Estimated by a model fitted to DFT

Cmce Ga(111) on Pm-3m LuMg(110); surrogate r²SCAN+rVV10; work of separation W_sep: 2.5 J m⁻²
Pm-3m MgAu(110) on Pna21 BeSiN2(010); surrogate r²SCAN+rVV10 (remark: this method failed a lab check: work of separation); work of separation W_sep: 1.6 J m⁻²